Note: every value here is a machine-learned estimate of the named method's result; none was calculated or measured. Some random noise has been added.

With the ML-HSE06 functional, the interstitial-to-cluster binding energy for the Au interstitial trapped by a cluster of two As substituted next to a vacancy in Ge (remark: all defects neutral) works out to about 3.8 eV.
Question: For W at an interstitial site at the junction of ZrGe (FeB type) and SiGe(001) (remark: an idealized interface), what is the solute segregation energy (energy with the dopant at its preferred interface site less that with it in the semiconductor) in ML-r2SCAN? Answer: about -3.1 eV.
Result for Na at an interstitial site added to the N3V cluster in diamond cubic Si (Fd-3m), ML-HSE06 level, interstitial trapping energy (energy before capture minus energy after, neutral charge states throughout): 3.7 eV.
Question: For P occupying one Si site at the buried interface of Zr₂Si (relaxed from COD 2310931)-covered Si(111) (remark: an idealized interface), what is the dopant segregation energy in ML-r2SCAN? Answer: about -0.90 eV.
With ML-HSE06, the binding energy Eb (neutral pair from neutral constituents, positive means attraction) for the Re_Zn–Al_i center in InGaZnO4 (P2/m, no. 10, ordered alloy) is about -0.84 eV.
For the CuAu(101)/Cu₂O(111) stack with 0.62 ML of Cl between the layers (remark: not checked against measurements), we find the ML-r2SCAN relaxed work of separation to be about 0.8 J/m^2.
In the ML-HSE06 description of the C_O–Niᵢ complex in beta-Ga₂O₃, the E_bind (positive means attraction) for neutral defects is 2.3 eV.
For substitutional Al at the buried interface of Lu₃Si₅-covered Ge(111) (remark: an idealized interface), ML-r2SCAN gives the best-site segregation energy as about -0.7 eV.
The ML-HSE06 number for the binding energy (positive if they attract) (between neutral defects) of a sulfur substitutional on arsenic next to an oxygen substitutional on arsenic in AlAs is 0.6 eV.
Here the binding energy (positive if they attract) (between neutral defects) for substitutional barium on the tungsten site neighboring the copper interstitial in 2H-WSe2 is given by ML-HSE06 as 1.98 eV.
